Machine-learning estimates, not calculations

Crystal  Symmetry  System  Method  Remark  Result
α-Al₂O₃  -  complex formed by a substitutional beryllium impurity at the aluminum site and a substitutional arsenic impurity at the oxygen site  ML-HSE06  shallow levels aren't counted  transition level above valence band (+4/+2) 1.61 eV
wurtzite GaN  #186  complex formed by an interstitial oxygen atom and an interstitial carbon atom  ML-predicted HSE06  -  binding energy (positive if they attract) (C_i(+2) + O_i(0) → C_i–O_i(+2)) 1.84 eV
diamond cubic Si  -  complex formed by an interstitial vanadium atom and an interstitial cobalt atom  ML-HSE06  -  binding energy (positive if they attract) (Co_i(+1) + vanadium_i(0) → Co_i–vanadium_i(+1)) 0.59 eV
SiC  #186  beryllium interstitial migration, 4H, neutral  ML-estimated HSE06  -  migration barrier 1.77 eV
anatase TiO₂  -  complex formed by an interstitial nitrogen atom and an interstitial beryllium atom  ML-predicted HSE06  -  binding energy (positive if they attract) (Be_i(+2) + N_i(+4) → Be_i–N_i(+6)) -0.59 eV
baddeleyite-type HfO₂  -  complex formed by an interstitial manganese atom and a substitutional tungsten impurity at the hafnium site  ML-estimated HSE06  shallow levels aren't counted  transition level above valence band (-2/-3) 5.36 eV
ordered Hf₀.₅Zr₀.₅O₂  #7  complex formed by an interstitial copper atom and a zirconium vacancy, ordered alloy  ML-HSE06  -  binding energy (positive if they attract) (between neutral defects) 6.89 eV
m-ZrO₂  -  complex formed by an interstitial manganese atom and an interstitial cobalt atom  surrogate HSE06  -  binding energy (positive if they attract) (Fermi level at the conduction band's bottom) 0.4 eV
wurtzite AlN  #186  complex formed by an interstitial lithium atom and a substitutional carbon impurity at the nitrogen site  surrogate HSE06  -  binding energy (positive if they attract) (C_N(0) + Li_i(+1) → C_N–Li_i(+1)) 0.38 eV
α-quartz SiO₂  -  complex formed by a substitutional nitrogen impurity at the oxygen site and a substitutional beryllium impurity at the silicon site  surrogate HSE06  shallow levels aren't counted  transition level above valence band (-2/-3) 6 eV